SrCa2LaZn12Au4 in P4/mmm, No. 123
functional: ML-BEEF-vdW
estimated band gap: 0.00 eV